ML-r2SCAN+rVV10 predicts that CuAu(101) on CaO(001) (rock salt structure) (remark: this method failed a lab check) has a W_sep of 0.86 J/m2. ML-r2SCAN+rVV10 predicts that Al3Sc(111) bonded to ReB2(11−20) (remark: this method failed a lab check) has a W_sep of 4.10 J/m2.